Learned estimates of DFT results for possibly hypothetical materials:

β-(AlₓIn₁₋ₓ)₂O₃ (x = 0.75)/β-AlInₓGa₁₋ₓO₃ (x = 0.25) heterojunction, pseudomorphic on β-Al₀.₂₅Ga₁.₇₅O₃(010) by an ML model of a dielectric-dependent hybrid + spin-orbit coupling (remark: this method failed a lab check) -> valence band discontinuity ΔEv (positive if higher in the first layer) -0.15 eV
Ba0.5Pb0.5TiO3/PbTi0.75Ge0.25O3 on AgTaO3(001) by an ML model of a dielectric-dependent hybrid + spin-orbit coupling (remark: this method failed a lab check) -> valence band discontinuity ΔEv (positive if higher in the first layer) -0.14 eV